Estimated by a model fitted to DFT

Task: estimate the surrogate r2SCAN+rVV10 result for Pa-3 ruthenium diselenide (100) grown on I-42d silver aluminum selenide (101).
Answer: ideal work of separation 0.74 J/m²

Q: What does surrogate r2SCAN+rVV10 give for Immm V3B4(001) grown on Fd-3m LiZn(110)?
A: The ideal work of separation is 2.78 J/m².

Q: What does surrogate r2SCAN+rVV10 give for I4/mmm Mn2Au(110) grown on Cmcm YGe(010)?
A: The ideal work of separation is 2.3 J/m².

Task: estimate the surrogate r2SCAN+rVV10 result for cobalt(0001) on lithium gallate (010) (β-NaFeO2 structure) (remark: this method failed a lab check: a work of adhesion's change between two substrates).
Answer: ideal work of separation 1.67 J/m²

Task: estimate the surrogate r2SCAN+rVV10 result for I-42d silver aluminum telluride (103) grown on R3m molybdenum disulfide (0001).
Answer: ideal work of separation 0.21 J/m²

Task: estimate the surrogate r2SCAN+rVV10 result for P4/mbm Hf3Si2(100) grown on Pnma SrCaSn(100) (remark: this method failed a lab check: work of separation).
Answer: ideal work of separation 1.65 J/m²

Task: estimate the surrogate r2SCAN+rVV10 result for Im-3m potassium(110) grown on P4/mbm Ta3B2(100).
Answer: ideal work of separation 0.93 J/m²

Q: What does surrogate r2SCAN+rVV10 give for Fm-3m Pt(110) on Pm-3m LaMg(110)?
A: The ideal work of separation is 4.79 J/m².

Task: estimate the surrogate r2SCAN+rVV10 result for Pm-3m rubidium manganese fluoride (100) grown on R-3m KPrS2(10-14).
Answer: ideal work of separation 1.05 J/m²

Task: estimate the surrogate r2SCAN+rVV10 result for Cmcm zirconium disilicide (001) grown on P6/mmm yttrium disilicide (11-20).
Answer: ideal work of separation 1.65 J/m²

Q: What does surrogate r2SCAN+rVV10 give for Pm-3m ZrRh3(110) on I41/amd ScVO4(101) (remark: this method failed a lab check: work of separation)?
A: The ideal work of separation is 2.08 J/m².

Q: What does surrogate r2SCAN+rVV10 give for P6/mmm YGa2(0001) on P63mc InN(0001)A (remark: this method failed a lab check: work of separation)?
A: The ideal work of separation is 3.18 J/m².

Task: estimate the surrogate r2SCAN+rVV10 result for chromium(110) on silicon carbide (10−10) (4H structure) (remark: this method failed its lab check).
Answer: ideal work of separation 3.45 J/m²

Q: What does surrogate r2SCAN+rVV10 give for P6/mmm YbSi2(10-11) on P21/c MoO2(10-1)?
A: The ideal work of separation is 1.7 J/m².

Task: estimate the surrogate r2SCAN+rVV10 result for Pnma praseodymium scandate (101) grown on Fd-3m zinc chromite (100).
Answer: ideal work of separation 2.75 J/m²

Task: estimate the surrogate r2SCAN+rVV10 result for Pm-3m iron rhodium (110) grown on Pc Ag2ZnSiS4(010) (remark: this method failed a lab check: work of separation).
Answer: ideal work of separation 1.36 J/m²

Task: estimate the surrogate r2SCAN+rVV10 result for R3m indium monoselenide (0001) grown on F-43m copper(I) bromide (110).
Answer: ideal work of separation 0.19 J/m²

Q: What does surrogate r2SCAN+rVV10 give for R-3m antimony(0001) grown on Fd-3m YPt2(110)?
A: The ideal work of separation is 1.76 J/m².

Task: estimate the surrogate r2SCAN+rVV10 result for Fddd titanium disilicide (010) grown on I-42d copper aluminum disulfide (101) (remark: this method failed a lab check: work of separation).
Answer: ideal work of separation 1.33 J/m²

Task: estimate the surrogate r2SCAN+rVV10 result for Sr(111) on TiB(101) (FeB structure) (remark: this method has passed no lab check, and failed one on pairs that react).
Answer: ideal work of separation 2.01 J/m²

Q: What does surrogate r2SCAN+rVV10 give for Fm-3m copper(111) grown on P6_222 tantalum digermanide (10-10)?
A: The ideal work of separation is 2.74 J/m².

Q: What does surrogate r2SCAN+rVV10 give for Cmcm Zr3AlN(001) grown on P-1 HZO(110) [baddeleyite (110)] (remark: this method failed a lab check: work of separation)?
A: The ideal work of separation is 2.18 J/m².

Q: What does surrogate r2SCAN+rVV10 give for R-3m boron subphosphide (01-12) grown on Pbcm thallium fluoride (001)?
A: The ideal work of separation is 2.05 J/m².

Q: What does surrogate r2SCAN+rVV10 give for P4/mbm Ta3B2(111) grown on P-3m1 zirconium ditelluride (0001)?
A: The ideal work of separation is 1.51 J/m².